Estimates from a network trained on simulations for known or invented materials (not first-principles results).

Within ML-r2SCAN with HSE06 band edges, a missing O atom (Va_O) in Mn4VSb4P3O24 (Pna21) (at the defect's most favorable μ limit) (remark: further charges may be stable) is found to have a midgap formation energy of 1.0 eV.